Surrogate-model predictions

ML-r2SCAN+rVV10 run on BAsO₄(100) (I4̄) deposited on NaF(100) (Fm3̄m) finished: work per unit area to separate the interface into two free surfaces = 0.22 J/m^2
ML-r2SCAN+rVV10 run on Pd₂B(110) (Pnnm) deposited on Ba₂ZnN₂(110) (I4/mmm) (remark: this method failed a lab check: work of separation) finished: work per unit area to separate the interface into two free surfaces = 1.46 J/m^2
ML-r2SCAN+rVV10 run on HfC(100) (Fm3̄m) deposited on BaTe(100) (Fm3̄m) (remark: this method failed a lab check: work of separation) finished: work per unit area to separate the interface into two free surfaces = 0.62 J/m^2
ML-r2SCAN+rVV10 run on La(111) (Fm3̄m) deposited on Rb₂S(111) (Fm3̄m) (remark: this method failed a lab check: work of separation) finished: work per unit area to separate the interface into two free surfaces = 0.41 J/m^2
ML-r2SCAN+rVV10 run on film of K(110) on MgCO₃(101̄4) (remark: this method failed a lab check: a work of adhesion's change between two substrates) finished: reversible work per unit area to separate the interface into two free surfaces = 0.53 J/m^2
ML-r2SCAN+rVV10 run on Ga(001) (Cmce) deposited on Sm₂O₂S(011̄1) (P3̄m1) (remark: this method failed a lab check: work of separation) finished: work per unit area to separate the interface into two free surfaces = 0.71 J/m^2
ML-r2SCAN+rVV10 run on RhSi(110) (P2₁3) deposited on ZrW₂(110) (Fd3̄m) finished: work per unit area to separate the interface into two free surfaces = 4.77 J/m^2
ML-r2SCAN+rVV10 run on Lu(101̄1) (P6₃/mmc) deposited on LaVO₄(010) (P2₁/c) (remark: this method failed a lab check: work of separation) finished: work per unit area to separate the interface into two free surfaces = 2.56 J/m^2
ML-r2SCAN+rVV10 run on film of CuAu(101) on Al₂SiO₅(101) (remark: this method failed a lab check: a work of adhesion's change between two substrates) finished: reversible work per unit area to separate the interface into two free surfaces = 0.71 J/m^2
ML-r2SCAN+rVV10 run on Rh(111) (Fm3̄m) deposited on Co₂Si(100) (Pnma) finished: work per unit area to separate the interface into two free surfaces = 4.66 J/m^2
ML-r2SCAN+rVV10 run on NbB(010) (Cmcm) deposited on PdCoO₂(0001) (R3̄m) finished: work per unit area to separate the interface into two free surfaces = 5.56 J/m^2
ML-r2SCAN+rVV10 run on TaSb₂(101̄) (C2/m) deposited on MgS(100) (Fm3̄m) (remark: this method failed a lab check: work of separation) finished: work per unit area to separate the interface into two free surfaces = 0.3 J/m^2
ML-r2SCAN+rVV10 run on P-3m1 Co2AlSi2(0001) on Ccce AuSn4(010) finished: work per unit area to separate the interface into two free surfaces = 1.44 J/m^2
ML-r2SCAN+rVV10 run on ScSb(100) (Fm3̄m) deposited on Y₂Si₂O₇(010) (C2/m) (remark: this method failed a lab check: work of separation) finished: work per unit area to separate the interface into two free surfaces = 1.19 J/m^2
ML-r2SCAN+rVV10 run on Pnnm CrB4(001) on I4/mmm Pt2Si(101) finished: work per unit area to separate the interface into two free surfaces = 3.23 J/m^2
ML-r2SCAN+rVV10 run on ThTe(110) (Pm3̄m) deposited on LaRh₂(111) (Fd3̄m) finished: work per unit area to separate the interface into two free surfaces = 2.39 J/m^2
ML-r2SCAN+rVV10 run on Pnma NiSi(001) on Im-3m Li(110) finished: work per unit area to separate the interface into two free surfaces = 2.48 J/m^2
ML-r2SCAN+rVV10 run on Fm-3m Rh(100) on Pm-3m LaPb3(100) finished: work per unit area to separate the interface into two free surfaces = 3.39 J/m^2
ML-r2SCAN+rVV10 run on P63/mmc Tl(0001) on I4/mcm Hf2Si(211) finished: work per unit area to separate the interface into two free surfaces = 1.77 J/m^2
ML-r2SCAN+rVV10 run on B(101̄1) (R3̄m) deposited on RbLaSe₂(0001) (R3̄m) finished: work per unit area to separate the interface into two free surfaces = 0.36 J/m^2
ML-r2SCAN+rVV10 run on NiMnSb(111) (F4̄3m) deposited on InN(101̄0) (P6₃mc) (remark: this method failed a lab check: work of separation) finished: work per unit area to separate the interface into two free surfaces = 2.47 J/m^2
ML-r2SCAN+rVV10 run on NbPd₃(112) (I4/mmm) deposited on Ta₃N₅(001) (Cmcm) (remark: this method failed a lab check: work of separation) finished: work per unit area to separate the interface into two free surfaces = 2.52 J/m^2
ML-r2SCAN+rVV10 run on R-3c Ga2O3(10-11) on I4/mcm TlInSe2(211) finished: work per unit area to separate the interface into two free surfaces = 0.87 J/m^2
ML-r2SCAN+rVV10 run on CuAu₃(111) (Pm3̄m) deposited on Ni₃S₂(101̄1) (R32) finished: work per unit area to separate the interface into two free surfaces = 1.41 J/m^2
ML-r2SCAN+rVV10 run on film of AgMg(110) on Ti-terminated TiB₂(0001) (remark: this method has passed no lab check, and failed one on pairs that react) finished: reversible work per unit area to separate the interface into two free surfaces = 3.2 J/m^2
ML-r2SCAN+rVV10 run on R-3m YOF(01-12) on P63/mmc WS2(0001) finished: work per unit area to separate the interface into two free surfaces = 0.33 J/m^2
ML-r2SCAN+rVV10 run on LaCu₂(101̄1) (P6/mmm) deposited on ScAlN₂(010) (Pmc2₁) [wurtzite (10-10)] (remark: this method failed a lab check: work of separation) finished: work per unit area to separate the interface into two free surfaces = 1.8 J/m^2
ML-r2SCAN+rVV10 run on ZnS(100) (F4̄3m) deposited on K₂S₃(010) (Cmc2₁) finished: work per unit area to separate the interface into two free surfaces = 0.79 J/m^2
ML-r2SCAN+rVV10 run on BaMg₂Bi₂(101̄1) (P3̄m1) deposited on CaZnF₄(101) (I4₁/a) finished: work per unit area to separate the interface into two free surfaces = 1.08 J/m^2
ML-r2SCAN+rVV10 run on BaPbO₃(001) (Imma) deposited on MgRh₂O₄(110) (Fd3̄m) finished: work per unit area to separate the interface into two free surfaces = 2.71 J/m^2
ML-r2SCAN+rVV10 run on DyCl₃(010) (Cmcm) deposited on ZnTe(111)B (F4̄3m) finished: work per unit area to separate the interface into two free surfaces = 0.2 J/m^2
ML-r2SCAN+rVV10 run on I4/mmm XeF2(101) on Fm-3m CaSe(100) finished: work per unit area to separate the interface into two free surfaces = 0.64 J/m^2